Estimates for ideal, clean interfaces

estimated r²SCAN+rVV10 run on cubic Ni(100)/cubic RbCaF₃(100) interface (remark: this method failed a lab check: work of separation) finished: work of separation = 0.6 J/m²
estimated r²SCAN+rVV10 run on hexagonal Ru(10-11)/orthorhombic Ca₂SnO₄(101) interface (remark: this method failed a lab check: work of separation) finished: work of separation = 1.54 J/m²
estimated r²SCAN+rVV10 run on cubic Cu(111)/trigonal BaMg₂As₂(0001) interface (remark: this method failed a lab check: work of separation) finished: work of separation = 1.44 J/m²
estimated r²SCAN+rVV10 run on Fm-3m Ca(100) on Pnma Ca2Si(011) (remark: this method failed a lab check: work of separation) finished: work of separation = 0.96 J/m²